Surrogate-model predictions (not first-principles results)

[ML-DFT-r2SCAN] amorphous Si41Al33Hf26 oxide (remark: a learned potential made the glass): static dielectric constant = 8.0
[an ML model of a dielectric-dependent hybrid with spin–orbit coupling] PbSnₓTi₁₋ₓO₃ (x = 0.25)/SrSnO₃ heterojunction, strained to PbTiO₃ (001) (remark: this method failed a lab check): electron barrier from the first layer into the second = 0.39 eV